Values estimated by a neural network for known or invented materials (not first-principles results):

[an ML model of a dielectric-dependent hybrid with spin–orbit coupling] β-Al₁.₂₅In₀.₅Ga₀.₂₅O₃/β-Al₀.₇₅In₀.₂₅GaO₃ grown on β-Al₀.₇₅Ga₁.₂₅O₃(010) (remark: this method failed a lab check): conduction band discontinuity ΔE_c (positive if higher in β-Al₀.₇₅In₀.₂₅GaO₃) = 0.17 eV
[an ML model of a dielectric-dependent hybrid with spin–orbit coupling] SrSn0.5Ti0.5O3/CaSnO3 on AgSbO3(001) (remark: this method failed a lab check): conduction band discontinuity ΔE_c (positive if higher in CaSnO₃) = -0.60 eV
[an ML model of a dielectric-dependent hybrid with spin–orbit coupling] β-Al₀.₅In₀.₂₅Ga₁.₂₅O₃/β-AlIn₀.₅Ga₀.₅O₃ grown on β-Al₀.₂₅In₀.₂₅Ga₁.₅O₃(001) (remark: this method failed a lab check): conduction band discontinuity ΔE_c (positive if higher in β-AlIn₀.₅Ga₀.₅O₃) = -0.02 eV
[an ML model of a dielectric-dependent hybrid with spin–orbit coupling] β-Al₁.₂₅In₀.₂₅Ga₀.₅O₃/β-(Al₀.₂₅Ga₀.₇₅)₂O₃ grown on β-Al₀.₂₅Sc₁.₇₅O₃(001) (remark: this method failed a lab check): conduction band discontinuity ΔE_c (positive if higher in β-Al₀.₅Ga₁.₅O₃) = -0.25 eV
[an ML model of a dielectric-dependent hybrid with spin–orbit coupling] β-(Al₀.₃₇₅Ga₀.₆₂₅)₂O₃/β-(In₀.₁₂₅Ga₀.₈₇₅)₂O₃ grown on β-In₀.₅Ga₁.₅O₃(−201) (remark: this method failed a lab check): conduction band discontinuity ΔE_c (positive if higher in β-In₀.₂₅Ga₁.₇₅O₃) = -0.52 eV
[an ML model of a dielectric-dependent hybrid with spin–orbit coupling] AgTaO₃/K₀.₅Na₀.₅TaO₃ grown on SrTiO₃(001) (remark: this method failed a lab check): conduction band discontinuity ΔE_c (positive if higher in K₀.₅Na₀.₅TaO₃) = -0.03 eV
[an ML model of a dielectric-dependent hybrid with spin–orbit coupling] β-(In₀.₂₅Ga₀.₇₅)₂O₃/β-Ga₂O₃ grown on β-Ga₂O₃(001) (remark: this method failed a lab check): conduction band discontinuity ΔE_c (positive if higher in β-Ga₂O₃) = 0.34 eV
[an ML model of a dielectric-dependent hybrid with spin–orbit coupling] β-AlIn₀.₅Ga₀.₅O₃/β-(Al₀.₇₅Ga₀.₂₅)₂O₃ grown on β-Al₀.₅In₀.₅GaO₃(010) (remark: this method failed a lab check): conduction band discontinuity ΔE_c (positive if higher in β-Al₁.₅Ga₀.₅O₃) = 1.21 eV
[an ML model of a dielectric-dependent hybrid with spin–orbit coupling] PbZr₀.₇₅Sn₀.₂₅O₃/BaZrO₃ grown on PbZr₀.₇₅Sn₀.₂₅O₃(001) (remark: this method failed a lab check): conduction band discontinuity ΔE_c (positive if higher in BaZrO₃) = 0.72 eV
[an ML model of a dielectric-dependent hybrid with spin–orbit coupling] K0.5Na0.5NbO3/K0.5Ag0.5Ta0.25Nb0.75O3 on SrTiO3(001) (remark: this method failed a lab check): conduction band discontinuity ΔE_c (positive if higher in K₀.₅Ag₀.₅Ta₀.₂₅Nb₀.₇₅O₃) = 0.02 eV
[an ML model of a dielectric-dependent hybrid with spin–orbit coupling] Sr₀.₅Pb₀.₅HfO₃/LaAl₀.₂₅Sc₀.₇₅O₃ grown on SrTiO₃(001) (remark: this method failed a lab check): conduction band discontinuity ΔE_c (positive if higher in LaAl₀.₂₅Sc₀.₇₅O₃) = 1.61 eV
[an ML model of a dielectric-dependent hybrid with spin–orbit coupling] β-Al₁.₅In₀.₂₅Ga₀.₂₅O₃/β-AlGaO₃ grown on β-Al₀.₇₅In₀.₂₅GaO₃(001) (remark: this method failed a lab check): conduction band discontinuity ΔE_c (positive if higher in β-AlGaO₃) = 0.02 eV
[an ML model of a dielectric-dependent hybrid with spin–orbit coupling] BiAl₀.₅Sc₀.₅O₃/La₀.₅Bi₀.₅InO₃ grown on SrHfO₃(001) (remark: this method failed a lab check): conduction band discontinuity ΔE_c (positive if higher in La₀.₅Bi₀.₅InO₃) = 0.91 eV
[an ML model of a dielectric-dependent hybrid with spin–orbit coupling] β-(Al₀.₁₂₅Ga₀.₈₇₅)₂O₃/β-Al₀.₅In₀.₅GaO₃ grown on β-Ga₂O₃(010) (remark: this method failed a lab check): conduction band discontinuity ΔE_c (positive if higher in β-Al₀.₅In₀.₅GaO₃) = -0.36 eV
[an ML model of a dielectric-dependent hybrid with spin–orbit coupling] Y₀.₅Bi₀.₅ScO₃/PbHfO₃ grown on BaHf₀.₅Ge₀.₅O₃(001) (remark: this method failed a lab check): conduction band discontinuity ΔE_c (positive if higher in PbHfO₃) = -0.78 eV
[an ML model of a dielectric-dependent hybrid with spin–orbit coupling] La₀.₅Y₀.₅InO₃/Ba₀.₅Pb₀.₅Hf₀.₇₅Sn₀.₂₅O₃ grown on PbSnO₃(001) (remark: this method failed a lab check): conduction band discontinuity ΔE_c (positive if higher in Ba₀.₅Pb₀.₅Hf₀.₇₅Sn₀.₂₅O₃) = -0.21 eV